Estimated by a model fitted to DFT

Task: estimate the ML-r2SCAN+rVV10 result for Cr(110) on B-ended TaB2(0001) (aluminium diboride structure) (remark: this method has passed no lab check, and failed one on pairs that react).
Answer: work of separation 4.65 J/m²

Task: estimate the ML-r2SCAN+rVV10 result for the HgIn(101̄4) [R3̄m]/copper gallium diselenide (101) [I4̄2d] interface (remark: this method failed a lab check: work of separation).
Answer: work of separation 0.94 J/m²

Task: estimate the ML-r2SCAN+rVV10 result for the lanthanum(100) [Fm3̄m]/magnesium scandium sulfide (110) [Fd3̄m] interface (remark: this method failed a lab check: work of separation).
Answer: work of separation 1.73 J/m²

Q: What does ML-r2SCAN+rVV10 give for P4/mmm TiAl(101) on Fm-3m ZrO2(110) (remark: this method failed a lab check: work of separation)?
A: The work of separation is 1.93 J/m².